# A fitted model's guesses (not first-principles results)

At the ML-r²SCAN with hybrid band edges level, a film of a-Zr<sub>0.6</sub>Sn<sub>0.4</sub>O<sub>1.6</sub> on GaN (remark: a learned potential made the glass; this method failed a lab check) shows a conduction-band offset ΔE<sub>c</sub> (Zr<sub>0.6</sub>Sn<sub>0.4</sub>O<sub>1.6</sub> relative to GaN) of 0.2 eV.

At the ML-r²SCAN with hybrid band edges level, a film of a-SiO<sub>1.71</sub>N<sub>0.19</sub> on InP (remark: a learned potential made the glass; this method failed a lab check) shows a conduction-band offset ΔE<sub>c</sub> (Si<sub>1</sub>O<sub>1.71</sub>N<sub>0.19</sub> relative to InP) of 4.3 eV.

According to ML-r²SCAN with hybrid band edges, amorphous Hf0.6Si0.4O2 on SiGe (remark: a learned potential made the glass; this method failed a lab check) has a conduction-band offset ΔE<sub>c</sub> (Hf<sub>0.6</sub>Si<sub>0.4</sub>O<sub>2</sub> relative to SiGe) of 2.5 eV.

According to ML-r²SCAN with hybrid band edges, amorphous La0.5Y0.5O1.29N0.14 on monolayer WS2 (remark: a learned potential made the glass; this method failed a lab check) has a conduction-band offset ΔE<sub>c</sub> (La<sub>0.5</sub>Y<sub>0.5</sub>O<sub>1.29</sub>N<sub>0.14</sub> relative to WS<sub>2</sub>) of 2.9 eV.

At the ML-r²SCAN with hybrid band edges level, a film of a-Al<sub>0.8</sub>Sc<sub>0.2</sub>O<sub>1.5</sub> on GaAs (remark: a learned potential made the glass; this method failed a lab check) shows a conduction-band offset ΔE<sub>c</sub> (Al<sub>0.8</sub>Sc<sub>0.2</sub>O<sub>1.5</sub> relative to GaAs) of 2.3 eV.

According to ML-r²SCAN with hybrid band edges, amorphous Sc0.7Al0.3O1.5 on 4H-SiC (remark: a learned potential made the glass; this method failed a lab check) has a conduction-band offset ΔE<sub>c</sub> (Sc<sub>0.7</sub>Al<sub>0.3</sub>O<sub>1.5</sub> relative to 4H-SiC) of 0.9 eV.

At the ML-r²SCAN with hybrid band edges level, a film of a-Ti<sub>0.6</sub>Si<sub>0.4</sub>O<sub>2</sub> on SiGe (remark: a learned potential made the glass; this method failed a lab check) shows a conduction-band offset ΔE<sub>c</sub> (Ti<sub>0.6</sub>Si<sub>0.4</sub>O<sub>2</sub> relative to SiGe) of 1.1 eV.

At the ML-r²SCAN with hybrid band edges level, amorphous La0.8B0.2O1.5 on monolayer MoS2 (remark: a learned potential made the glass; this method failed a lab check) shows a conduction-band offset ΔE<sub>c</sub> (La<sub>0.8</sub>B<sub>0.2</sub>O<sub>1.5</sub> relative to MoS<sub>2</sub>) of 3.8 eV.

According to ML-r²SCAN with hybrid band edges, amorphous La0.6Y0.4O0.91N0.39 on 4H-SiC (remark: a learned potential made the glass; this method failed a lab check) has a conduction-band offset ΔE<sub>c</sub> (La<sub>0.6</sub>Y<sub>0.4</sub>O<sub>0.91</sub>N<sub>0.39</sub> relative to 4H-SiC) of -0.4 eV.

According to ML-r²SCAN with hybrid band edges, amorphous Sc0.9Hf0.1O1.55 on GaN (remark: a learned potential made the glass; this method failed a lab check) has a conduction-band offset ΔE<sub>c</sub> (Sc<sub>0.9</sub>Hf<sub>0.1</sub>O<sub>1.55</sub> relative to GaN) of 1.7 eV.

At the ML-r²SCAN with hybrid band edges level, a film of a-B<sub>0.9</sub>Nb<sub>0.1</sub>O<sub>1.6</sub> on 4H-SiC (remark: a learned potential made the glass; this method failed a lab check) shows a conduction-band offset ΔE<sub>c</sub> (B<sub>0.9</sub>Nb<sub>0.1</sub>O<sub>1.6</sub> relative to 4H-SiC) of 1.7 eV.

At the ML-r²SCAN with hybrid band edges level, amorphous LuPrO3 on GaN (remark: a learned potential made the glass; this method failed a lab check; 4f levels left out) shows a conduction-band offset ΔE<sub>c</sub> (LuPrO<sub>3</sub> relative to GaN) of 1.4 eV.

At the ML-r²SCAN with hybrid band edges level, a film of a-Ta<sub>0.7</sub>Er<sub>0.3</sub>O<sub>2.2</sub> on monolayer WSe<sub>2</sub> (remark: a learned potential made the glass; this method failed a lab check; 4f levels left out) shows a conduction-band offset ΔE<sub>c</sub> (Ta<sub>0.7</sub>Er<sub>0.3</sub>O<sub>2.2</sub> relative to WSe<sub>2</sub>) of 0.8 eV.

At the ML-r²SCAN with hybrid band edges level, a film of a-Y<sub>0.6</sub>Zr<sub>0.4</sub>O<sub>1.7</sub> on GaN (remark: a learned potential made the glass; this method failed a lab check) shows a conduction-band offset ΔE<sub>c</sub> (Y<sub>0.6</sub>Zr<sub>0.4</sub>O<sub>1.7</sub> relative to GaN) of 1.5 eV.

At the ML-r²SCAN with hybrid band edges level, amorphous Zr0.6Hf0.4O2 on Si (remark: a learned potential made the glass; this method failed a lab check) shows a conduction-band offset ΔE<sub>c</sub> (Zr<sub>0.6</sub>Hf<sub>0.4</sub>O<sub>2</sub> relative to Si) of 1.2 eV.

At the ML-r²SCAN with hybrid band edges level, a film of a-Ti<sub>0.9</sub>Y<sub>0.1</sub>O<sub>1.95</sub> on monolayer WS<sub>2</sub> (remark: a learned potential made the glass; this method failed a lab check) shows a conduction-band offset ΔE<sub>c</sub> (Ti<sub>0.9</sub>Y<sub>0.1</sub>O<sub>1.95</sub> relative to WS<sub>2</sub>) of 0.2 eV.